A fitted model's guesses (not calculations)

We ran ML-HSE06 on a learned potential's paths on O migration by the vacancy mechanism in InPaO3 in Pm-3m (charge: -2, path: the easiest) and found that its migration energy barrier is 0.6 eV.
When InAuMgY in C2/m, No. 12 is calculated with ML-r²SCAN, the ħω_p is 3.9 eV.
We ran ML-r²SCAN+rVV10 on amorphous As94La6 oxide (remark: a learned potential made the glass) and found that its volumetric mass density is 4.2 g/cc.
When the (111) surface of SrSeO3 in Pnma is calculated with ML-r²SCAN+rVV10, the ionization energy is 5.9 eV.
When ordered CdTe0.8Se0.2 in I-4, No. 82 is calculated with ML-r²SCAN, the electronic contribution to the dielectric constant from r2SCAN is 7.3.
We ran ML-r²SCAN on CuRuMgSc(031) surface in Pbam, No. 55 and found that its surface formation energy is 1.5 J m-2.
We ran ML-HSE on the (10-11) surface of K4Ru(NO2)6 in R-3 (from the bulk band edges) and found that its ionization energy is 6.3 eV.
We ran ML-r²SCAN with HSE06 band edges on Hf3Rh5/AlN(10-10) (remark: this method failed a lab check) and found that its n-type SBH is 2.8 eV.